Estimates, from a fitted model

For each compound: ML-estimated thermal conductivity [W/(m K)]; ML-estimated shear modulus [GPa]; ML-estimated Young's modulus [GPa]
C7H13Cl2Hg: 1.5 4.05 10.4
FeNi₂P₂: 6.7 76 206
Cs3InS3: 0.62 7.9 20.8
Al₂Cu₃O₆: 6.1 77 206
Al₀.₁₆B₀.₈₄N: 36 182 443
Cd₀.₈₂Cu₀.₁₈F₂: 2.1 31.8 85
La₂S₅Ti: 1.2 37.4 95
Rb6Ti2Ge5O17: 1.5 32.0 84
Ag₃BrSe: 0.31 11.4 31.4
GePS: 5.7 18.1 45.2
Ag₃As₇Sn: 1.0 27.6 72
La₂S₅Sn: 1.3 34.6 88
CdGeTe₃: 0.64 13.4 34.9
CeS₄TaZn: 0.9 31.4 80
ZrFSb: 5.4 36.4 93
Rb9BiSe6: 0.55 7.7 20.0
Cu4GeSe4: 0.9 24.6 64
CGe (space group No. 129): 440 163 364
HfMnSb: 9 56 142
Sb₂Te₇Zn₂: 0.74 14.6 37.5
As₄Na₇Nb: 1.5 14.4 36.1
LaFe₀.₀₄Al₀.₉₆O₃: 9 109 273
Ga₂Se₆SiSr: 0.68 20.4 54
LiY₀.₇Lu₀.₃F₄ (space group No. 88): 4.5 36.1 93
Cl₅Na₃Sr: 1.7 12.7 31.7
TlCo₁.₂₇Sn₀.₇₃S₄: 1.3 20.3 52
RbGdCl4: 1.2 10.1 26.1
As₂CuO₆: 9 68 179
Sc0.07Al0.93N: 16 111 279
HfInZn: 19 60 152
Na2AgSb3S6: 0.68 12.3 30.8
ErAgS2: 1.1 24.5 65